These calculated values have been blurred a little, so none is exact

Calculations on C on N's site next to P on N's site in wurtzite GaN (space group P63mc) with approximate HSE06 yield an Eb (Fermi energy at the conduction band edge, isolated defects minus complex) of 0.39 eV.